Rough figures, taken from calculations and perturbed at random.

Property: interfacial segregation energy relative to bulk Si₀.₂₅Ge₀.₇₅; system: S_Ge or S_Si at the Ge/Si₀.₂₅Ge₀.₇₅(001) heterointerface (at a coverage of 1.59 × 10¹⁴ atoms cm⁻²) (remark: the alloy is an ordered stand-in); approximate r²SCAN value: 0.04 eV.
In this work, the dopant segregation energy (interface minus Si bulk) for the H interstitial at the interface between the Si layer and the underlying Si₀.₇₅Ge₀.₂₅(001) (at a coverage of 1.66 × 10¹⁴ atoms cm⁻²) (remark: the alloy is an ordered stand-in) at the approximate HSE06 level is about -0.03 eV.
For the dopant segregation energy (interface minus Si bulk) for B in place of Ge or Si at the interface of Si on Si0.75Ge0.25(001) (1.66×10¹⁴ per cm²) (remark: the alloy is an ordered stand-in), the approximate HSE06 value is -0.12 eV.
Within approximate HSE06, the interfacial segregation energy relative to bulk AlAs for H as an interstitial at the interface of AlAs on GaAs(001) (1.56×10¹⁴ per cm²) (remark: a nearly equal site gives another shift) comes to -0.01 eV.
Entry for the Si₀.₅Ge₀.₅/Si(001) heterojunction with H incorporated interstitially at the interface (at a coverage of 1.69 × 10¹⁴ atoms cm⁻²) (remark: the alloy is an ordered stand-in): approximate r²SCAN interfacial segregation energy relative to bulk Si₀.₅Ge₀.₅ = about -0.2 eV.
In the case of the Si₀.₇₅Ge₀.₂₅/Si(001) heterojunction with O incorporated interstitially at the interface (at a coverage of 1.69 × 10¹⁴ atoms cm⁻²) (remark: the alloy is an ordered stand-in; a nearly equal site gives another shift), the interfacial segregation energy relative to bulk Si₀.₇₅Ge₀.₂₅ from approximate r²SCAN is about 0.03 eV.
Checked the approximate HSE06 interfacial segregation energy relative to bulk Si₀.₅Ge₀.₅ for B incorporated on Ge or Si sites at the boundary between the Si₀.₅Ge₀.₅ layer and the underlying Si(111) (at a coverage of 1.95 × 10¹⁴ atoms cm⁻²) (remark: the alloy is an ordered stand-in) and got 0.07 eV.
Based on approximate r²SCAN, the interfacial segregation energy relative to bulk AlN for a substitutional Zn impurity (Al or Ga site) at the AlN/GaN(0001) interface (at a coverage of 2.85 × 10¹⁴ atoms cm⁻²) is estimated at about -0.2 eV.
In this work, the dopant segregation energy (interface minus Si bulk) for B in place of Ge or Si at the interface of Si0.75Ge0.25 on Si(110) (1.19×10¹⁴ per cm²) (remark: the alloy is an ordered stand-in) at the approximate HSE06 level is about -0.11 eV.
Using approximate r²SCAN, we find that the interfacial segregation energy relative to bulk GaAs for the GaAs/Ge(001) heterojunction with H incorporated interstitially at the interface (at a coverage of 0.78 × 10¹⁴ atoms cm⁻²) (remark: another sort of site lies lower) is -0.53 eV.
Within approximate r²SCAN, the dopant segregation energy (interface minus Ge bulk) for substitutional Zn on the Ge site at the GaAs/Ge(001) interface (at a coverage of 0.78 × 10¹⁴ atoms cm⁻²) comes to about -0.7 eV.
The table lists the approximate HSE06 interfacial segregation energy relative to bulk In₀.₅Ga₀.₅P for a substitutional N impurity (As or P site) at the In₀.₅Ga₀.₅P/GaAs(001) interface (at a coverage of 1.56 × 10¹⁴ atoms cm⁻²) as 0.0 eV.
The dopant segregation energy (interface minus Ge bulk) that approximate r²SCAN assigns to substitutional Sb on the Ge site at the GaAs/Ge(110) interface (at a coverage of 1.46 × 10¹⁴ atoms cm⁻²) is -0.1 eV.
